Compound & Symmetry & Functional & Result \\
\hline
Ca2SnS3F2 & Pnma & ML-r2SCAN & n-type DOS effective mass 0.95 m₀ \\
K3Gd2V3O12 & C2/c & ML-r²SCAN with spin–orbit coupling & valence-band spin-splitting coefficient α 0.0000 eV Å \\
orthorhombic Sr6RhZn5 & Cmmm & ML-r2SCAN & solar absorptivity of the opaque material 34.3 % \\
monoclinic Ba5Ca4La5Nb2Pd4 & C2/m & ML-r2SCAN & reflectivity at 550 nm 54.4 % \\